Predictions of a model fitted to DFT for known or invented materials

ML-r2SCAN+rVV10 predicts that tin(IV) chloride (space group P2_1/c) has an E of 12.8 GPa.
ML-DFT (r2SCAN) gives titanium tin carbide (Ti6SnC3) (space group P6_3/mmc) an E of 251 GPa.
ML-DFT (PBEsol) gives yttrium nickel germanide (YNi2Ge2) (space group I4/mmm) an E of 147 GPa.
ML-DFT (r2SCAN) gives strontium thorium tin oxide (Sr2ThSn8O20) (space group I422) an E of 159 GPa.
ML-DFT (PBEsol) gives intermetallic Mg2Nb2Ag5Cu (space group P4mm) an E of 108 GPa.
ML-DFT (r2SCAN) gives intermetallic TiAl5 (space group F-43m) an E of 130 GPa.
ML-DFT (r2SCAN) gives lanthanum copper oxide (LaCu7O12) (space group Im-3) an E of 256 GPa.
ML-DFT (r2SCAN) gives intermetallic SrIr2Zn2 (space group P4/nmm) an E of 96 GPa.
ML-DFT (PBEsol) gives NaLi3B14C2 (space group P1) an E of 307 GPa.
ML-r2SCAN+rVV10 predicts that CuZnGaSi3Se3 (space group C2/m) has an E of 82 GPa.
ML-r2SCAN+U gives terbium chromium oxide (Tb3Cr5O12) (space group Ia-3d) an E of 242 GPa.
ML-r2SCAN+U gives Na3CaV2(PS4)3 (space group P1) an E of 32.5 GPa.
ML-DFT (r2SCAN) gives La7ZnGa2Rh (space group P3m1) an E of 39.4 GPa.
ML-DFT (r2SCAN) gives CdSi2O2(PO4)2 (space group Fddd) an E of 149 GPa.
ML-r2SCAN+U predicts that Ni5Mg2O8 (space group Immm) has an E of 211 GPa.
ML-DFT (r2SCAN) gives intermetallic ZrRh6Ag (space group P4/mmm) an E of 253 GPa.